Estimated by a model fitted to DFT

* 4H-silicon carbide, Na_i-Fe_i complex: ML-hybrid DFT (HSE06) E_bind for Fermi level at the valence band maximum (> 0 is attractive) -0.6 eV
* HfO2 (space group Pca21), Ag on Hf's site next to S on O's site: estimated hybrid DFT (HSE06) E_bind for Ag_Hf^- + S_O^6+ ⇌ (Ag_Hf–S_O)^5+ (> 0 is attractive) 4.25 eV
* gallium(III) nitride, Zr_Ga-Na_Ga complex: ML-estimated hybrid DFT (HSE06) E_bind for Na_Ga^- + Zr_Ga^+ ⇌ (Na_Ga–Zr_Ga)^0 (> 0 is attractive) 0.7 eV